ML-r2SCAN predicts that Ba2La8Ge19Pt2 in #160 has a reflectivity for light of wavelength 450 nm of 49.9 %.

ML-r2SCAN gives Bi2Y3B2N3 in #139 a reflectivity for light of wavelength 450 nm of 34.8 %.

ML-r2SCAN gives La2Sb8Ir3Pd3 in #1 a reflectivity for light of wavelength 450 nm of 48.1 %.

ML-r2SCAN predicts that W2NiPt in P4mm has a reflectivity for light of wavelength 450 nm of 57.9 %.

ML-r2SCAN gives PtAl10Ti3Y5 in #156 a reflectivity for light of wavelength 450 nm of 51.3 %.

ML-r2SCAN gives Te2V3Ru in #166 a reflectivity for light of wavelength 450 nm of 51.4 %.

ML-r2SCAN gives Zn6AgTi5 in #71 a reflectivity for light of wavelength 450 nm of 48.4 %.

ML-r2SCAN gives Ni4TaHf3 in #65 a reflectivity for light of wavelength 450 nm of 46.7 %.